Predictions of a model fitted to DFT for materials that may not exist

Calculations on Y2MgVO6 (C2/m) (at 300 K) with ML-r2SCAN+U yield a heat capacity weighted anharmonic linewidth percent of frequency of 2.87. With ML-DFT-r2SCAN, we obtain for Pt2IrMn (R3m, no. 160) a reflectance (633 nm) of 67.9 %.